# Output of a DFT surrogate for materials that may not exist

Q: What does ML-r²SCAN give for crystalline Zr3AlC4 on amorphous HfSiO4 (remark: a learned potential made the glass)?
A: The unrelaxed work of separation is 2.29 J/m².

Q: What does ML-r²SCAN give for the Nb3N–amorphous hafnium oxide interface (remark: a learned potential made the glass)?
A: The unrelaxed work of separation is 2.89 J/m².

Q: What does ML-r²SCAN give for the crystalline V3MoN4–amorphous alumina interface (remark: a learned potential made the glass)?
A: The unrelaxed work of separation is 1.25 J/m².

Task: estimate the ML-r²SCAN result for the crystalline Pt3Mo–amorphous alumina interface (remark: a learned potential made the glass).
Answer: unrelaxed work of separation 1.89 J/m²

Task: estimate the ML-r²SCAN result for the crystalline Rh3Ru–amorphous zirconia interface (remark: a learned potential made the glass).
Answer: unrelaxed work of separation 1.48 J/m²

Q: What does ML-r²SCAN give for largely disordered OsTi on amorphous HfO2 with 4.5 O/nm² between them (remark: a learned potential made the glass)?
A: The unrelaxed work of separation is 4.03 J/m².

Task: estimate the ML-r²SCAN result for the La3Nb–amorphous alumina interface (remark: a learned potential made the glass).
Answer: unrelaxed work of separation 3.13 J/m²

Task: estimate the ML-r²SCAN result for the In3Sc–amorphous zirconia interface, interfacial oxygen 4.5 nm⁻² (remark: a learned potential made the glass).
Answer: unrelaxed work of separation 3.49 J/m²